Surrogate-model predictions (not calculations):

hexagonal zinc (Zn) (P63/mmc, No. 194), (10-13) face by ML-r2SCAN+rVV10 -> workfunction 4.27 eV
triclinic Sr4ScGe14As5S4O14 (P-1, No. 2) by ML-r2SCAN -> mh* 1.43 m₀
Sc3InN4 (R-3m), In migration by the vacancy mechanism, charge: 3, path: the easiest by ML-HSE06 on a learned potential's paths -> migration barrier Em 2.24 eV
monoclinic Ac6FeCl11 (C2/m, No. 12) by ML-r2SCAN+rVV10 -> mh* 4.8 m₀
ScU5Te35H28N2O6 (P-1) by ML-r2SCAN+rVV10 -> CBM effective mass 6.4 m₀
orthorhombic Pd3PtSi2 (Pmc21, No. 26) by ML-r2SCAN+rVV10 -> rigidity modulus 55 GPa
Sr2ScHO3 (P4/nmm) by ML-r2SCAN and HSE06 -> optical dielectric constant 3.59
KSbF6 (R-3m), (0001) surface by ML-r2SCAN+rVV10 -> IP 9.39 eV
amorphous Ge17As17Se66 by ML-r2SCAN (remark: a learned potential made the glass) -> dielectric constant κ (static) 8.8
orthorhombic BaP10 (Cmc21, No. 36) by ML-r2SCAN -> mh* 1.55 m₀
Pd(110)–single-layer PbI2 interface by ML-r2SCAN+rVV10 with HSE06 band edges (remark: this method failed a lab check) -> electron injection barrier 0.88 eV
AlxGa1−xSb (x = 0.375)–GaP1−xSbx (x = 0.9375) heterointerface grown on InAs(001) by ML-HSE06 with spin–orbit coupling (remark: this method failed a lab check) -> barrier height for holes going from the first layer to the second layer -0.12 eV